Estimated by a model fitted to DFT

ML-estimated hybrid DFT (HSE06) run on α-quartz SiO2, C_Si–Na_Si pair finished: binding energy (positive if they attract) (C_Si(+1) + Na_Si(+1) → C_Si–Na_Si(+2)) = 1.44 eV
estimated hybrid DFT (HSE06) run on monoclinic ZrO2 (space group P2_1/c), As_O–Cl_O pair finished: binding energy (positive if they attract) (Fermi level at mid-gap) = 0.57 eV
ML-estimated hybrid DFT (HSE06) run on β-Ga2O3 (space group C2/m), B_Ga–Si_Ga pair finished: binding energy (positive if they attract) (Fermi level at the conduction band's bottom) = 0.07 eV
ML-predicted hybrid DFT (HSE06) run on h-BN (space group P63/mmc), interstitial Cu next to interstitial H finished: binding energy (positive if they attract) (Cu_i(+1) + H_i(0) → Cu_i–H_i(+1)) = 1.73 eV
ML-predicted hybrid DFT (HSE06) run on 2H-AlN, Hf_Al–Mn_Al pair finished: binding energy (positive if they attract) (Hf_Al(+1) + Mn_Al(0) → Hf_Al–Mn_Al(+1)) = 0.21 eV
estimated hybrid DFT (HSE06) run on theta-Al2O3, Si_Al–Sn_Al pair finished: binding energy (positive if they attract) (between neutral defects) = 2.05 eV
ML-predicted hybrid DFT (HSE06) run on baddeleyite-type HfO2, Be incorporated on the Hf sublattice neighboring interstitial vanadium finished: binding energy (positive if they attract) (Be_Hf(-2) + vanadium_i(+1) → Be_Hf–vanadium_i(-1)) = 1.94 eV
estimated hybrid DFT (HSE06) run on diamond-cubic Ge (space group Fd-3m), Ga on Ge's site next to interstitial Cu finished: binding energy (positive if they attract) (Ga_Ge(-1) + Cu_i(+1) → Ga_Ge–Cu_i(0)) = 0.41 eV
ML-hybrid DFT (HSE06) run on zinc blende GaP (space group F-43m), Sr_Ga–Y_Ga pair finished: binding energy (positive if they attract) (between neutral defects) = 0.03 eV
surrogate hybrid DFT (HSE06) run on alpha-GaN, Hf_Ga–Na_i pair finished: binding energy (positive if they attract) (Fermi level at the conduction band's bottom) = -0.38 eV
ML-estimated hybrid DFT (HSE06) run on CuAu-type In0.5Ga0.5As, Na_Ga–V_As pair, ordered alloy finished: binding energy (positive if they attract) (Na_Ga(-2) + v_As(+1) → Na_Ga–v_As(-1)) = 1.34 eV
ML-predicted hybrid DFT (HSE06) run on ordered Hf0.5Zr0.5O2 (space group Pc), Mn_Hf–V_Hf pair, ordered alloy finished: binding energy (positive if they attract) (Fermi level at the host's own trapped hole's level) = 0.22 eV